Calculated results with some random noise added

o-hafnium dioxide (space group Pca21), nearest-neighbor Mg_Hf–C_O pair by approximate HSE06 => binding energy (positive if they attract) (C_O(+3) + Mg_Hf(-2) → C_O–Mg_Hf(+1)) 2.21 eV